README: all listed values are machine-learned estimates of what the stated method would give and should not be cited as calculations or measurements. Some random noise has been added.

Evaluating the relaxed separation energy per unit area for Ru(0001) on BaO-terminated BaZrO3(001) with C at 0.59 monolayer coverage between them (remark: this method failed a lab check: a work of adhesion's change between two substrates) with ML-r²SCAN+rVV10 gives 1.3 J/m2.
Evaluating the interfacial work of separation (both surfaces relaxed, impurity retained by the one that binds it more strongly) for Au(111) on Y2SiO5(-111) with 2.6 atoms/nm² of F between them (remark: not checked against measurements) with ML-DFT-r2SCAN gives about 0.7 J/m2.
Q: What is the ML-r²SCAN+rVV10 relaxed work of separation (impurity left on the energetically preferred surface) for the W(110)/rock salt-structured TaN(001) junction incorporating N at a dose of 2.1e14 cm^-2 (remark: this method has passed no lab check, and failed one on pairs that react)? A: 3.8 J/m2.
For Bi(0001) in contact with OsB2(110) across an interface containing a sheet density of 1.1e15 Cl atoms per cm² (remark: this method has passed no lab check, and failed one on pairs that react), ML-r²SCAN+rVV10 gives the relaxed work of separation as 0.78 J/m2.
Question: For the Au(001)/baddeleyite-structured HfO2(-111) stack with 3.4e14 Cl atoms per square centimetre between the layers (remark: not checked against measurements), what is the relaxed work of adhesion in ML-DFT-r2SCAN? Answer: 0.03 J/m2.
Entry for Rh(111) in contact with MgO(110) across an interface containing Si impurities at 4.8e14 cm⁻² (remark: not checked against measurements): ML-DFT-r2SCAN film-substrate work of separation (including relaxation, with the impurity remaining on the surface where it is more stable) = 2.5 J/m2.
Method: ML-r²SCAN+rVV10; property: interfacial work of separation (both surfaces relaxed, impurity retained by the one that binds it more strongly); structure: a film of Pd(001) on baddeleyite-structured ZrO2(-111) with H at 5.6 atoms per nm² at the interface (remark: this method failed a lab check: a work of adhesion's change between two substrates); value: 1.0 J/m2.
ML-r²SCAN+rVV10 interfacial work of separation (both surfaces relaxed, impurity retained by the one that binds it more strongly) for the CuAu(101)/ZnF2(110) interface with P at 8.1 atoms per nm² (remark: this method failed a lab check: a work of adhesion's change between two substrates): about 0.35 J/m2.
